Estimates, from a fitted model

compound | ML-estimated bulk modulus [GPa]
Mg3(AsO4)2 | 82
Na3Sn | 19.6
DyFe7O12 | 199
HfB2Se5 | 28.4
Mn3Cr2SnTe7 | 36.1
monoclinic Sc2F (C2/m) | 82
Ru2Au | 240
Sm4Ni3O10 | 163